Approximate values from a learned model for materials that may not exist:

GeP2Se6 in R3; ML-r2SCAN+rVV10 and r2SCAN; maximum clamped-film piezoelectric constant e31,f 0.221 C/m2